Surrogate-model predictions

Within ML-r2SCAN+rVV10, the TaRu(101)/LiNbO2(0001) interface (remark: this method failed a lab check: work of separation) is found to have an ideal work of separation of 0.96 J/m^2.
the Hf3AlN(010)/NdPt2(110) interface was studied in ML-r2SCAN+rVV10, where its ideal work of separation equals 4.23 J/m^2.
P63/mcm Zr5Ge3(10-10) on Cmc21 SrBi2Ta2O9(100) was studied in ML-r2SCAN+rVV10 (remark: this method failed a lab check: work of separation), where its ideal work of separation equals 3.83 J/m^2.
Within ML-r2SCAN+rVV10, the CuAl2(211)/Cu(110) interface is found to have an ideal work of separation of 3.04 J/m^2.
Within ML-r2SCAN+rVV10, the Ge(100)/K2Se(111) interface is found to have an ideal work of separation of 0.58 J/m^2.
the ZrSi(001)/SrMoO4(112) interface was studied in ML-r2SCAN+rVV10 (remark: this method failed a lab check: work of separation), where its ideal work of separation equals 1.1 J/m^2.
the AgBr(110)/SrTiO3(100) interface was studied in ML-r2SCAN+rVV10, where its ideal work of separation equals 0.73 J/m^2.
the rhombohedral InSe(0001)/LiI(111) interface was studied in ML-r2SCAN+rVV10, where its ideal work of separation equals 0.29 J/m^2.
the LaRh(010)/ZnIn2Te4(100) interface was studied in ML-r2SCAN+rVV10 (remark: this method failed a lab check: work of separation), where its ideal work of separation equals 1.28 J/m^2.
the NbPd3(112)/PtSi(011) interface was studied in ML-r2SCAN+rVV10, where its ideal work of separation equals 3.16 J/m^2.
Within ML-r2SCAN+rVV10, the TbMg(111)/ZrRu(110) interface is found to have an ideal work of separation of 2.76 J/m^2.
Ba(110) on Al-terminated Nb2AlC(0001) (211 MAX structure) was studied in ML-r2SCAN+rVV10 (remark: this method has passed no lab check, and failed one on pairs that react), where its ideal work of separation equals 1.79 J/m^2.
Within ML-r2SCAN+rVV10, the NbP(001)/ScGe(111) interface is found to have an ideal work of separation of 3.35 J/m^2.
the NbRu(101)/HfH2(112) interface was studied in ML-r2SCAN+rVV10, where its ideal work of separation equals 3.03 J/m^2.
the Pt(100)/Ba5Nb4O15(0001) interface was studied in ML-r2SCAN+rVV10 (remark: this method failed a lab check: work of separation), where its ideal work of separation equals 0.72 J/m^2.
Within ML-r2SCAN+rVV10, R-3m PdCoO2(0001) on Pnma BiF3(101) (remark: this method failed a lab check: work of separation) is found to have an ideal work of separation of 1.34 J/m^2.
the NiSb2(101)/NbP(101) interface was studied in ML-r2SCAN+rVV10, where its ideal work of separation equals 1.79 J/m^2.
Within ML-r2SCAN+rVV10, the NdGa2(10-11)/OsAl2(110) interface (remark: this method failed a lab check: work of separation) is found to have an ideal work of separation of 2.69 J/m^2.
Within ML-r2SCAN+rVV10, the Sr2Ru3O10(10-1)/TiAl3(001) interface is found to have an ideal work of separation of 5.12 J/m^2.
Within ML-r2SCAN+rVV10, I41/amd YSi2(001) on F-43m ScPtSb(100) (remark: this method failed a lab check: work of separation) is found to have an ideal work of separation of 2.13 J/m^2.
Within ML-r2SCAN+rVV10, the Hf(0001)/GdScO3(100) interface (remark: this method failed a lab check: work of separation) is found to have an ideal work of separation of 2.75 J/m^2.
Within ML-r2SCAN+rVV10, the FeAl6(001)/Sn(100) interface is found to have an ideal work of separation of 1.61 J/m^2.
the SrAg5(0001)/GdTaO4(001) interface was studied in ML-r2SCAN+rVV10 (remark: this method failed a lab check: work of separation), where its ideal work of separation equals 1.25 J/m^2.
Within ML-r2SCAN+rVV10, the Ba3SnO(111)/Be(0001) interface is found to have an ideal work of separation of 1.78 J/m^2.
Within ML-r2SCAN+rVV10, the HfRu(110)/V3S(110) interface is found to have an ideal work of separation of 3.51 J/m^2.
Within ML-r2SCAN+rVV10, the Y2C3(100)/FeB(210) interface is found to have an ideal work of separation of 2.5 J/m^2.
Within ML-r2SCAN+rVV10, the Gd2BiO2(101)/Pd2Ge(11-21) interface is found to have an ideal work of separation of 1.35 J/m^2.
Within ML-r2SCAN+rVV10, Cmcm Pd3S(111) on Pm-3m RuAl(110) is found to have an ideal work of separation of 3.53 J/m^2.
Pnnm Pd2B(101) on Im-3m Mo(110) was studied in ML-r2SCAN+rVV10, where its ideal work of separation equals 4.28 J/m^2.
Fm-3m GdSb(100) on P4mm BaTiO3(100) was studied in ML-r2SCAN+rVV10 (remark: this method failed a lab check: work of separation), where its ideal work of separation equals 1.66 J/m^2.
the TaIr3(110)/K3OI(110) interface was studied in ML-r2SCAN+rVV10 (remark: this method failed a lab check: work of separation), where its ideal work of separation equals 0.63 J/m^2.
Within ML-r2SCAN+rVV10, the AgBr(111)/GaAs(111)B interface is found to have an ideal work of separation of 0.98 J/m^2.